Surrogate-model predictions

Compound, Space group, Case, Method, Remark, Result
Ga2O3, C2/m, "N_O with a neighbouring V_O in charge state +3, β-phase", estimated r2SCAN, -, migration enthalpy 1.93 eV
4H-SiC, -, C_i interstitial beside Pd at a Si site, estimated HSE06, shallow levels aren't counted, transition level for +2/+1 relative to the VBM 0.29 eV
litharge-type SnO, -, Ti_Sn substitution next to Zn at a Sn site, surrogate HSE06, shallow levels aren't counted, ε(0/-1) referenced to the valence band edge 0.41 eV
Si, Fd-3m, "migration of interstitial hafnium, diamond-cubic, charge +4", estimated r2SCAN, -, kinetic barrier to long-range diffusion 1.56 eV
CuAu-I ordered InGaAs2, -, "chlorine interstitial beside hafnium substituting for gallium, an ordered alloy", ML-predicted HSE06, shallow levels aren't counted, thermodynamic +2/0 level above the valence band 0.14 eV
α-Al2O3, R-3c, one Ca atom in place of a host Al atom adjacent to Ga on the O sublattice, ML-HSE06, shallow levels aren't counted, location of ε(+5/+4) above the valence band edge 0 eV
h-BN, P63/mmc, Hf on B's site next to interstitial Mn, ML-estimated HSE06, shallow levels aren't counted, (0/-1) level measured from the valence band maximum 5.06 eV
rock-salt MgO, -, Sr_Mg-V_O complex, ML-HSE06, shallow levels aren't counted, transition level above valence band (+1/0) 3.87 eV
zinc-blende SiGe, F-43m, "single Ga atom replacing Si paired with a single C atom replacing Si at nearest-neighbour distance, an ordered alloy", ML-HSE06, -, binding energy (positive if they attract) (Fermi level at the conduction band's bottom) 0.09 eV
quartz-type GeO2, -, Hf atom occupying a Ge site paired with interstitial Cr, ML-estimated HSE06, -, binding energy (Fermi level at mid-gap) 0.34 eV
wurtzite GaN, -, O on the N site paired with Zr at a Ga site, ML-HSE06, -, binding energy in the neutral charge state -0.15 eV
Sc2O3, -, "As_O + V_O complex with charge -1, bixbyite", estimated r2SCAN, -, migration barrier 3.17 eV
ferroelectric orthorhombic HfO2, -, Ca on the Hf site next to a Sr atom occupying a Hf site, surrogate HSE06, -, E_B (neutral) 0.94 eV
bulk 2H-MoS2, -, Ca_Mo substitution next to iron on the molybdenum site, ML-predicted HSE06, shallow levels aren't counted, E(0/-1) − E_VBM 0.3 eV
rhombohedral LaAlO3, R-3c, "nearest-neighbor pair of an extra, interstitial Cl atom and substitutional Ta on the La sublattice", ML-estimated HSE06, -, binding energy (attraction positive) for Ta_La(+2) + Cl_i(+1) → Ta_La–Cl_i(+3) 0.32 eV
bixbyite In2O3, Ia-3, Ti on In's site next to interstitial N, ML-estimated HSE06, -, energy released by the reaction Ti_In(+1) + N_i(+1) → Ti_In–N_i(+2) 0.12 eV